Estimates, from a fitted model

Table. ML-estimated volume per atom V₀ [Å³].
ZnH6C2SClO 12.06
NbSH8C3NO5 (#2) 10.14
K2AgAuBr6 (potassium silver gold bromide) 32.1
Cs2KDyF6 (cesium potassium dysprosium fluoride) 21.0
CaFeAsO 16.34
Cd2Al2O5 (cadmium aluminum oxide) 11.57
CaMg0.7Zn0.3GeO4 13.27
LiSi2PrH2O7 10.85
HfH8Br6N2 17.50
La4NdGaSe9 (lanthanum neodymium gallium selenide) 26.3
Ru-Yb-Zn compound Ru3YbZn2 16.10
Ba5B3BrO9 17.30
Na2TbAl3 23.4
BiCaPO5 13.58
SrBe2Sb2 (strontium beryllium antimonide) 23.3
EuPO3 14.89